Machine-learning estimates, not calculations

Formula & Method & Remark & Work of separation W_sep [J m⁻²] \\
\hline
cubic LaS (100) deposited on hexagonal Cr2AlC (10-10) & estimated r2SCAN+rVV10 & - & 1.31 \\
hexagonal Cd (10-10) deposited on orthorhombic SrZrO3 (010) & estimated r2SCAN+rVV10 & this method failed a lab check: work of separation & 0.8 \\
cubic NiAl (111) deposited on monoclinic Zn3Mo2O9 (001) & estimated r2SCAN+rVV10 & this method failed a lab check: work of separation & 1.82 \\
cubic Co2MnGa (100) deposited on tetragonal HfO2 (001) & estimated r2SCAN+rVV10 & this method failed a lab check: work of separation & 1.72 \\
C40 NbGe2 (0001) deposited on cubic BAs (110) & estimated r2SCAN+rVV10 & this method failed a lab check: work of separation & 1.89 \\
interface between Ag (111) and SnO2-ended BaSnO3 (001) & estimated r2SCAN+rVV10 & this method failed a lab check: a work of adhesion's change between two substrates & 1.2 \\
cubic ZrN (100) deposited on orthorhombic SrHfO3 (001) & estimated r2SCAN+rVV10 & this method failed a lab check: work of separation & 1.81 \\
orthorhombic Y3Ge4 (001) deposited on rhombohedral Bi2GeTe4 (0001) & estimated r2SCAN+rVV10 & this method failed a lab check: work of separation & 0.95 \\
V(110) on Si3N4(10−10) (β-silicon nitride structure) & estimated r2SCAN+rVV10 & this method failed its lab check & 3.71 \\
cubic Ni3Ge (111) deposited on bcc Li (110) & estimated r2SCAN+rVV10 & - & 2.18 \\
La(111) on MgCO3(10−14) (calcite structure) & estimated r2SCAN+rVV10 & this method failed a lab check: a work of adhesion's change between two substrates & 0.63 \\
hexagonal Sr (0001) deposited on cubic CoSi2 (110) & estimated r2SCAN+rVV10 & - & 2.34 \\
bcc K (111) deposited on rhombohedral MgAl2Se4 (0001) & estimated r2SCAN+rVV10 & this method failed a lab check: work of separation & 0.35 \\
Cmcm ZrSi(001) on P63/mmc Pr(0001) & estimated r2SCAN+rVV10 & - & 2.46 \\
Fm-3m HfB12(100) on P63/mmc C(0001) & estimated r2SCAN+rVV10 & - & 0.33 \\
Pm-3m LiTl(110) on P6/mmm NbAu2(10-10) & estimated r2SCAN+rVV10 & - & 2.64 \\
P-62m Pd2Ge(11-21) on R3m MoS2(0001) & estimated r2SCAN+rVV10 & this method failed a lab check: work of separation & 0.64 \\
hexagonal Ru (10-11) deposited on fcc Al (110) & estimated r2SCAN+rVV10 & - & 4.9 \\
orthorhombic Cu2GeTe3 (010) deposited on tetragonal Mo5Ge3 (110) & estimated r2SCAN+rVV10 & - & 2.15 \\
interface between Cd (0001) and Ti-ended CaTiO3 (010) & estimated r2SCAN+rVV10 & this method failed a lab check: a work of adhesion's change between two substrates & 0.59 \\
Pm-3m AuZn(110) on Pm-3m HfIr3(100) & estimated r2SCAN+rVV10 & - & 3.86 \\
hexagonal Dy (0001) deposited on hexagonal CdSe (10-10) & estimated r2SCAN+rVV10 & this method failed a lab check: work of separation & 1.74 \\
tetragonal MoSi2 (001) deposited on rock-salt MgO (100) & estimated r2SCAN+rVV10 & this method failed a lab check: work of separation & 0.81 \\
bcc W (110) deposited on tetragonal ZrH2 (101) & estimated r2SCAN+rVV10 & - & 3.62 \\